Calculated results with some random noise added

| formula | space group | system | method | remark | result |
|---|---|---|---|---|---|
| wurtzite GaN | - | Li_Ga-B_Ga associate | approximate HSE06 | - | binding energy Eb (positive if bound) for (B_Ga-Li_Ga)⁰ formed from B_Ga⁰ + Li_Ga⁰ 0.63 eV |
| 4H-SiC | P63mc | N on C's site next to P on Si's site | approximate HSE06 | - | binding energy Eb (positive if bound) for (N_C-P_Si)⁰ formed from N_C⁺¹ + P_Si⁺¹ + 2 e⁻ 1.19 eV |
| α-Al₂O₃ | - | F_O defect | approximate HSE06 | - | (+1/−1) CTL above the VBM 7.39 eV |
| monoclinic HfO2 | P21/c | C on O's site next to W on Hf's site | approximate HSE06 | C_O–W_Hf can rearrange into a lower defect | binding energy Eb (positive if bound) for (C_O-W_Hf)⁻³ formed from C_O⁻² + W_Hf⁻¹ -0.4 eV |
| wurtzite AlN | #186 | Zn_Al-Zn_Al associate | approximate HSE06 | - | binding energy Eb (positive if bound) for neutral pair from neutral constituents 0.19 eV |